Surrogate-model predictions

| Compound | Space group | System | Functional | Remark | Result |
|---|---|---|---|---|---|
| orthorhombic Si2N2O | - | Nb on Si's site next to interstitial Li | ML-predicted HSE06 | - | neutral binding energy 2.82 eV |
| 4H-SiC | P63mc | P replacing a Si atom next to substitutional Pd on the C sublattice | ML-HSE06 | - | binding energy associated with P_Si(+1) + Pd_C(-2) → P_Si–Pd_C(-1) 1.86 eV |
| zinc-blende GaP | - | vacancy of P next to interstitial Cu | surrogate HSE06 | shallow levels aren't counted | ε(-1/-2) measured down from the conduction band edge 0.46 eV |
| alpha-SnO | P4/nmm | Ag-on-Sn substitution in the first coordination shell of Al at a site normally held by Sn | ML-estimated HSE06 | shallow levels aren't counted | 0/-1 thermodynamic level (from VBM) 0.51 eV |
| anatase TiO2 | - | F at an O site next to La substituting for Ti | ML-estimated HSE06 | - | pair binding energy at total charge +2 0.09 eV |
| rutile GeO2 | - | Te in place of one O atom next to a Cu interstitial | ML-estimated HSE06 | - | fixed-charge binding energy (q = +3) -0.02 eV |
| zircon, ZrSiO4 | - | Cu at a Si site paired with a Mn atom at an interstitial site | ML-HSE06 | shallow levels aren't counted | -2/-3 thermodynamic level below the CBM 0.58 eV |
| diamond cubic silicon | Fd-3m | Se on a lattice site next to an interstitial vanadium atom | estimated HSE06 | shallow levels aren't counted | transition level below conduction band (+2/+1) 1.02 eV |